AgBe3AlO5(0001) surface (R-3m), from the bulk band edges by ML-DFT-r2SCAN → ionization potential (IP) 3.91 eV
Zr8Ga4Tc3Ru (P321), (0001) surface by ML-DFT-r2SCAN → energy of hydrogen adsorption with the regularized-restored SCAN (r²SCAN) functional -1.10 eV